Properties predicted by machine learning for known or invented materials (not first-principles results):

We ran ML-HSE06+SOC on the junction between Ga0.5625In0.4375As and GaP, pseudomorphic on In0.875Ga0.125P(001) and found that its estimated bandgap of In0.4375Ga0.5625As is 0.7 eV.
When the junction between Ga0.8125In0.1875As and Ge0.5625Si0.4375, pseudomorphic on Si0.25Ge0.75(001) is calculated with ML-HSE06+SOC, the estimated bandgap of In0.1875Ga0.8125As is 1.0 eV.
When the junction between Al0.25In0.75As and MgTe0.25S0.75, pseudomorphic on In0.475Al0.525As(001) is calculated with ML-HSE06+SOC, the estimated bandgap of In0.75Al0.25As is 0.9 eV.
We ran ML-HSE06+SOC on the junction between CdTe0.8125Se0.1875 and Mg0.75Zn0.25Te, pseudomorphic on ZnTe(110) and found that its estimated bandgap of CdSe0.1875Te0.8125 is 1.1 eV.
We ran ML-HSE06+SOC on the junction between In0.6875Al0.3125As0.6875Sb0.3125 and InAs, pseudomorphic on GaSb(001) and found that its estimated bandgap of In0.6875Al0.3125As0.6875Sb0.3125 is 0.6 eV.
We ran ML-HSE06+SOC on the junction between GaP and GaAs0.25P0.625Sb0.125, pseudomorphic on Si0.75Ge0.25(001) and found that its estimated bandgap of GaP is 1.9 eV.
We ran ML-HSE06+SOC on the junction between In0.3125Ga0.6875As0.25Sb0.75 and MgTe0.3125Se0.6875, pseudomorphic on InAs(001) and found that its estimated bandgap of In0.3125Ga0.6875As0.25Sb0.75 is 0.30 eV.
When the junction between Si and GaAs, pseudomorphic on Si0.8125Ge0.1875(110) is calculated with ML-HSE06+SOC, the estimated bandgap of Si is 1.1 eV.
When the junction between Zn0.875Mg0.125O and Mg0.125Cd0.125Zn0.75O, pseudomorphic on Mg0.3125Zn0.6875O(0001) is calculated with ML-HSE06+SOC, the estimated bandgap of Mg0.125Zn0.875O is 2.8 eV.
We ran ML-HSE06+SOC on the junction between Ge0.75Si0.25 and Si0.65625Ge0.21875Sn0.125, pseudomorphic on Ge(001) and found that its estimated bandgap of Si0.25Ge0.75 is 0.8 eV.
When the junction between GaSb0.3125P0.6875 and In0.4375Al0.5625As0.4375P0.5625, pseudomorphic on In0.25Al0.75P(110) is calculated with ML-HSE06+SOC, the estimated bandgap of GaP0.6875Sb0.3125 is 1.3 eV.
We ran ML-HSE06+SOC on the junction between ZnS0.625Se0.125Te0.25 and Ga0.5625In0.4375P, pseudomorphic on Zn0.875Cd0.125Se(001) and found that its estimated bandgap of ZnS0.625Se0.125Te0.25 is 2.1 eV.